Task: estimate the ML-HSE06 result for AgTeS3 in C2/m.
Answer: estimated band gap 0.30 eV

Task: estimate the ML-HSE06 result for Na3LiTi2O6 in C2/m.
Answer: estimated band gap 4.87 eV

Q: What does ML-HSE06 give for NaSb3O8 in P-3m1?
A: The estimated band gap is 3.53 eV.

Task: estimate the ML-HSE06 result for Mg10Cd4SiSe16 in Pma2.
Answer: estimated band gap 2.64 eV

Q: What does ML-HSE06 give for Gd6Sc2Zn2O13 in C222?
A: The estimated band gap is 1.84 eV.

Task: estimate the ML-HSE06 result for Na4Ni2Ge23 in P42/mmc.
Answer: estimated band gap 0.00 eV

Task: estimate the ML-HSE06 result for LaCeSbO2 in P-3m1.
Answer: estimated band gap 0.19 eV

Task: estimate the ML-HSE06+D3 result for AlBO3 in P21/c.
Answer: estimated band gap 8.05 eV

Task: estimate the ML-HSE06 result for BaNb4InO7 in P21.
Answer: estimated band gap 0.00 eV

Q: What does ML-HSE06 give for MgAl2Se4 in Pm?
A: The estimated band gap is 2.08 eV.

Q: What does ML-HSE06 give for BaY2SnO5 in P4/mbm?
A: The estimated band gap is 2.73 eV.

Q: What does ML-HSE06 give for CdMnCoF6 in P42nm?
A: The estimated band gap is 3.78 eV.

Task: estimate the ML-HSE06 result for PbAlBrCl4 in C2/m.
Answer: estimated band gap 4.80 eV

Task: estimate the ML-HSE06 result for Na4SrCl6 in Cmcm.
Answer: estimated band gap 6.44 eV

Task: estimate the ML-HSE06 result for YPS in P213.
Answer: estimated band gap 1.74 eV

Q: What does ML-HSE06 give for strontium orthotitanate (Sr2TiO4) in I4/mmm?
A: The estimated band gap is 3.49 eV.